Task: estimate the ML-GW (G0W0@r2SCAN) result for orthorhombic AgGaO2 in Pna21, #33.
Answer: predicted minimum direct band gap 1.96 eV

Task: estimate the ML-r²SCAN result for monoclinic Si3Mo4W2S18 in C2, #5.
Answer: predicted minimum direct band gap 1.49 eV

Q: What does ML-r2SCAN+rVV10 give for HgO in Pnma?
A: The predicted minimum direct band gap is 1.80 eV.

Q: What does ML-HSE give for monoclinic Sr4Ag2HgZn3V6O24 in C2/c, #15?
A: The predicted minimum direct band gap is 3.78 eV.